{"formula": "monolayer SnO on HfSiS", "xc": "ML-r²SCAN+rVV10", "unrelaxed work of adhesion [J m⁻²]": 0.25}
{"formula": "monolayer Bi2Te3 on TaN(110)", "xc": "ML-r²SCAN+rVV10", "unrelaxed work of adhesion [J m⁻²]": 2.73}
{"formula": "monolayer PtTe2 on Nb2CS2", "xc": "ML-r²SCAN+rVV10", "unrelaxed work of adhesion [J m⁻²]": 0.36}
{"formula": "monolayer h-BN on CoSi2(111)", "xc": "ML-r²SCAN+rVV10", "unrelaxed work of adhesion [J m⁻²]": 0.29}